Machine-learning estimates for real and hypothetical materials

Within ML-DFT-r2SCAN, the (110) surface of AgRb2GaF6 (silver rubidium gallium fluoride) (Fm-3m, no. 225) is found to have a surface energy per unit area of 0.39 J m-2.
Within ML-DFT-HSE06, Y2BiInS6 (yttrium bismuth indium sulfide) (Ibca, no. 73) is found to have an electronic dielectric constant of 6.74.
Within an ML model of the study of adsorption in HSE06 (starting from r2SCAN's structures), the (10-12) surface of Mg-Fe compound MgFe3 (P63/mmc, no. 194) is found to have an E_ads of OH (HSE06) of -1.47 eV.
Within ML-r2SCAN+rVV10, the MgMoTeO6 bilayer (remark: this method failed a lab check) is found to have a work of separation W_sep of 0.513 J m-2.
a-Mg0.7Hf0.3O1.3/Ge was studied in ML-r2SCAN with hybrid band edges (remark: a learned potential made the glass; this method failed a lab check), where its electron barrier from Ge into Mg0.7Hf0.3O1.3 equals 2.65 eV.
Within ML-DFT-HSE06, NiPtF6 (nickel platinum fluoride) (R-3, no. 148) is found to have an estimated band-gap energy of 4.21 eV.
Ag3Ru(BrH3)6(PtBr)6·2H2O (P-1, no. 2) was studied in ML-r2SCAN+rVV10, where its estimated band-gap energy equals 0.34 eV.
Hf12.6W12Ge4.7O70.7 glass was studied in ML-r2SCAN+rVV10 (remark: a learned potential made the glass), where its formation energy per atom (E_form) equals -2.71 eV/atom.
amorphous Al48Sb45Sc7 oxide was studied in ML-DFT-HSE06 (remark: a learned potential made the glass), where its estimated bandgap with tail states equals 4.10 eV.
Within ML-r2SCAN+rVV10, Hg2GeBi4 (P-42m, no. 111) is found to have an estimated band-gap energy of 0.00 eV.
Within ML-DFT-r2SCAN, CsZnVO4·H2O (121) (P1, no. 1) (from the bulk band edges) is found to have an ionization potential (IP) of 6.65 eV.
Within ML-r2SCAN+rVV10 with HSE06 band edges, substitutional C on the S site (CS) in SnS2 (tin(IV) sulfide) (R-3m, no. 166) (in the growth that favours it most) (remark: further charges may be stable) is found to have a formation energy ΔEf with the Fermi level at the center of the bandgap of 3.83 eV.
Within ML-r2SCAN+rVV10, Cs2PtBr4 (I4/mmm) is found to have a valence-band hole effective mass of 9.7 m_e.
Within ML-DFT-r2SCAN, Sb4O5Br2 (P21/c, no. 14) (remark: without LO-TO splitting) is found to have a highest-frequency Γ mode without LO–TO splitting of 775 cm^-1.
La2FeZrO6 (P21/c) was studied in ML-r2SCAN+U, where its rigidity modulus equals 58 GPa.
Within ML-r2SCAN+rVV10 with HSE06 band edges, Zr(0001)/CaZrO3(001) is found to have an n-type Schottky barrier of 0.88 eV.
Ge5Te2S8 (I-4, no. 82) was studied in ML-DFT-r2SCAN, where its optical dielectric constant calculated with r2SCAN equals 5.64.
Al25Nb10.7O64.3 glass was studied in ML-r2SCAN+rVV10 (remark: a learned potential made the glass), where its elastic modulus equals 131 GPa.
an In0.1875Al0.25Ga0.5625As/In0.3125Al0.25Ga0.4375P heterostructure on ZnS0.75Te0.25(001) was studied in ML-HSE06 with spin–orbit coupling (remark: this method failed a lab check), where its electron barrier from In0.1875Al0.25Ga0.5625As into In0.3125Al0.25Ga0.4375P equals 0.09 eV.
Within ML-DFT-r2SCAN, the (100) surface of Sc-Mg-Pd compound ScMg3Pd2 (Fd-3m, no. 227) is found to have a surface energy per unit area of 1.19 J m-2.
LaY2Co3O10 (lanthanum yttrium cobalt oxide) (C2/c, no. 15) was studied in ML-r2SCANh (remark: without LO-TO splitting), where its highest-frequency Γ mode without LO–TO splitting equals 673 cm^-1.
Within ML-DFT-r2SCAN, the (111) surface of Rb2Cr2O7 (rubidium dichromate) (C2/c, no. 15) is found to have an ionization potential (IP) of 6.92 eV.
Within ML-DFT-r2SCAN, the (31-1) surface of LiVO3 (lithium metavanadate) (C2/c, no. 15) is found to have a surface energy per unit area of 0.44 J m-2.
The (001) surface of BaCaSn (P4/nmm) (from the bulk band edges) was studied in ML-DFT-HSE06, where its ionization potential (IP) equals 2.32 eV.